Approximate values: calculated results with some random noise added.

In this work, the upper bound on the migration barrier (in all three dimensions) for migration of the Co interstitial in polar orthorhombic HfO2 (Pca2_1, +3 charge state) (remark: At the highest saddle the closed shell isn't the lowest electronic state; If the spin changes on the way, to 4 unpaired electrons, the barrier in r2SCAN could be as low as 2.86 eV; If the spin changes on the way, to 4 unpaired electrons, the barrier in HSE06 could be as low as 2.84 eV; If the spin changes on the way, to 2 unpaired electrons, the barrier in r2SCAN in the smaller cell could be as low as 3.11 eV) at the approximate DFT (r2SCAN) level is 4.42 eV.
For reference, the approximate DFT (r2SCAN) upper bound on the migration barrier (within the (0 1 0) plane) for migration of the Be interstitial in polar orthorhombic HfO2 (Pca2_1, +2 charge state) is 1.3 eV.
System: Cr migration by the interstitial mechanism in HfO2 (Pca21, polar orthorhombic, charge 0, unpaired electrons: 2) (remark: If the spin changes on the way, to 4 unpaired electrons, the barrier in r2SCAN could be as low as 1.75 eV; If the spin changes on the way, to 4 unpaired electrons, the barrier in HSE06 could be as low as 1.60 eV); functional: approximate DFT (r2SCAN); upper bound on the migration barrier (within the (0 1 0) plane): 2.4 eV.
If approximate DFT (r2SCAN) is used for migration of the Co interstitial in orthorhombic Si2N2O (Cmc2_1, neutral, unpaired electrons: 1), the resulting upper bound on the migration barrier (within the (1 0 0) plane) is 2.54 eV.
Q: What is the approximate DFT (r2SCAN) upper bound on the migration barrier (in all three dimensions) for migration of the Ar interstitial in monoclinic ZrO2 (P2_1/c, neutral)? A: 2.71 eV.
We consider vacancy-mediated W diffusion on the Hf sublattice in monoclinic HfO2 (P2_1/c, -2 charge state) (remark: The r2SCAN search in the smaller supercell gave a path whose top lies 0.2 eV above this path's highest saddle in that same cell), for which the approximate DFT (r2SCAN) upper bound on the migration barrier (in all three dimensions) is 4.95 eV.
